Note: every value here is a machine-learned estimate of the named method's result; none was calculated or measured. Some random noise has been added.

Here the energy of segregation (dopant at the optimal interface site minus dopant in the semiconductor) for V₅Si₃ on Ge(001) with an extra Co atom between lattice sites at the interface (remark: an idealized interface) is given by ML-r2SCAN meta-GGA as about -2.5 eV.
The ML-r2SCAN meta-GGA number for the interfacial segregation energy of the Li interstitial at the Si(001) face beneath a layer of a-SiO₂ (remark: an idealized interface; a learned potential made the glass) is about -2.1 eV.
The ML-r2SCAN meta-GGA data give the film-substrate work of separation (including relaxation, with the impurity remaining on the surface where it is more stable) for In(101) bonded to Al-terminated 211 MAX-type V₂AlC(0001) with 0.43 ML of F in between (remark: not checked against measurements) as 0.86 J/m2.
With ML-HSE06 hybrid DFT, the association energy (energy released on pairing) for neutral pair from neutral constituents for the Niᵢ-O_Si associate in diamond cubic silicon is about 1.9 eV.
Question: For an interface holding 10.5 atoms/nm² of C between La(001) and Hf-terminated orthorhombic perovskite-type SrHfO₃(101) (remark: not checked against measurements), what is the relaxed interfacial work of separation in ML-r2SCAN meta-GGA? Answer: 0.1 J/m2.
The binding energy E_b for neutral pair from neutral constituents (positive = bound) obtained with ML-HSE06 hybrid DFT for a substitutional selenium impurity at the germanium site adjacent to a substitutional phosphorus impurity at the germanium site in zincblende GeSi (F-43m, alloy with ordered site occupancy) is about 0.5 eV.
With the ML-HSE06 hybrid DFT functional, the neutral-interstitial binding energy for the complex formed when an interstitial S atom joins a vacancy decorated with three P on adjacent substitutional sites in germanium works out to about 2.1 eV.
The value we adopt for the ML-HSE06 hybrid DFT binding energy (positive if they attract) (between neutral defects) of a nearest-neighbor Fe_Ge–Li_i pair in zinc blende Si0.5Ge0.5 (F-43m, ordered alloy phase) is about 1.52 eV.
Entry for Re(0001) on CrB-type VB(111) with 10.5 atoms/nm² of F between them (remark: not checked against measurements): ML-r2SCAN meta-GGA work of separation (relaxed separated slabs minus the joined interface, per unit area, with the impurity on its preferred side) = 0.6 J/m2.
Evaluating the relaxed work of separation for Ga₂O₃(100) (β-gallia type) coated with Bi(0001), with P at 10.4 atoms per nm² at the boundary (remark: not checked against measurements) with ML-r2SCAN meta-GGA gives about 0.3 J/m2.
Applied to substitutional C at the buried interface of W (bcc)-covered Si(111) (remark: an idealized interface), ML-r2SCAN meta-GGA gives the interface segregation energy (referenced to the dopant inside the semiconductor, negative if the best interface site attracts it) as about 0.0 eV.
What does ML-HSE06 hybrid DFT give for the binding energy E_b for neutral defects (positive = bound) of silicon on a lattice site neighboring lithium in an interstitial position in diamond-cubic germanium? 0.28 eV.
ML-r2SCAN meta-GGA puts the interfacial work of separation for the NiAl(110)/Al-terminated 211 MAX-type Ti₂AlC(0001) junction incorporating H at a coverage of 0.62 ML (remark: not checked against measurements) at about 1.4 J/m2.
If ML-r2SCAN meta-GGA is used for interstitial B at the junction of TiSe and Si(001) (remark: an idealized interface), the resulting bulk-to-interface transfer energy (dopant energy at the best interface site minus that in the semiconductor) is -2.67 eV.
Our ML-HSE06 hybrid DFT estimate of the pair binding energy (energy cost of separating the pair) for neutral defects for B on Si's site next to Ru on Si's site in diamond cubic Si (Fd-3m) is 0.5 eV.
System: the CuPd(110)/rutile-type RuO₂(100) junction incorporating 7.2 atoms/nm² of B (remark: not checked against measurements); functional: ML-r2SCAN meta-GGA; work of separation (relaxed separated slabs minus the joined interface, per unit area, with the impurity on its preferred side): about 1.3 J/m2.
